At the ML-DFT-r2SCAN level, KLi<sub>3</sub>H<sub>24</sub>Ir<sub>8</sub> (P4/m) shows a v<sub>m</sub> of 2.13 km s⁻¹.
At the ML-DFT-r2SCAN level, W2Ni3In8 (I-43d) shows a v<sub>m</sub> of 2.52 km s⁻¹.
According to ML-DFT-r2SCAN, La<sub>2</sub>BaAg<sub>3</sub>Sn<sub>2</sub> (P3m1) has a v<sub>m</sub> of 1.97 km s⁻¹.
According to ML-DFT-r2SCAN, CsSc<sub>3</sub>Ni<sub>3</sub>AgSb<sub>3</sub> (I-4m2) has a v<sub>m</sub> of 2.71 km s⁻¹.
According to ML-DFT-r2SCAN, Sr<sub>2</sub>Lu<sub>2</sub>Zn<sub>4</sub>Ge<sub>5</sub>Au (C2/m) has a v<sub>m</sub> of 2.67 km s⁻¹.
According to ML-DFT-r2SCAN, InSi23 (Pm-3n) has a v<sub>m</sub> of 5.15 km s⁻¹.
At the ML-DFT-r2SCAN level, Sr<sub>4</sub>Pt<sub>3</sub>C<sub>5</sub> (C2/m) shows a v<sub>m</sub> of 2.22 km s⁻¹.
At the ML-r2SCAN+U level, Cu<sub>2</sub>NiF<sub>6</sub> (C2/c) shows a v<sub>m</sub> of 2.67 km s⁻¹.
According to ML-r2SCAN+rVV10, AgRhCr<sub>2</sub>Te<sub>4</sub> (Fmm2) has a v<sub>m</sub> of 1.83 km s⁻¹.
According to ML-r2SCAN+U, Mg<sub>2</sub>ZrMnV<sub>2</sub>O<sub>10</sub> (P1) has a v<sub>m</sub> of 4.01 km s⁻¹.
According to ML-DFT-r2SCAN, IrNi<sub>6</sub>Au (P4/mmm) has a v<sub>m</sub> of 2.98 km s⁻¹.
According to ML-r2SCAN+rVV10, BaNiRu (P2<sub>1</sub>/m) has a v<sub>m</sub> of 1.67 km s⁻¹.
According to ML-r2SCAN+rVV10, La₄BiAl₂ (I4̄2d) has a v<sub>m</sub> of 2.09 km s⁻¹.
According to ML-DFT-r2SCAN, TiP (Cmcm) has a v<sub>m</sub> of 5.30 km s⁻¹.
At the ML-DFT-r2SCAN level, TmHf<sub>7</sub>Zr<sub>28</sub>U<sub>7</sub> (I4<sub>1</sub>/a) shows a v<sub>m</sub> of 2.34 km s⁻¹.
At the ML-r2SCAN+U level, KV(SeO<sub>4</sub>)<sub>2</sub> (R-3) shows a v<sub>m</sub> of 2.83 km s⁻¹.
According to ML-DFT-r2SCAN, Pr<sub>2</sub>InSn<sub>2</sub> (P4/mbm) has a v<sub>m</sub> of 2.21 km s⁻¹.
At the ML-DFT-r2SCAN level, AsBrF<sub>4</sub> (Immm) shows a v<sub>m</sub> of 1.59 km s⁻¹.
According to ML-DFT-r2SCAN, AmPd<sub>2</sub>Pt<sub>3</sub> (P6/mmm) has a v<sub>m</sub> of 2.33 km s⁻¹.
According to ML-r2SCAN+U, MnP<sub>4</sub>O<sub>12</sub> (P2<sub>1</sub>) has a v<sub>m</sub> of 3.69 km s⁻¹.
According to ML-DFT-r2SCAN, La<sub>4</sub>GeBi (I-43m) has a v<sub>m</sub> of 2.02 km s⁻¹.
According to ML-DFT-r2SCAN, GaOF (Fddd) has a v<sub>m</sub> of 3.83 km s⁻¹.
According to ML-DFT-r2SCAN, CoPt2Te6 (P-3) has a v<sub>m</sub> of 2.16 km s⁻¹.
At the ML-DFT-r2SCAN level, K2V3O5Cl7 (C2/c) shows a v<sub>m</sub> of 2.03 km s⁻¹.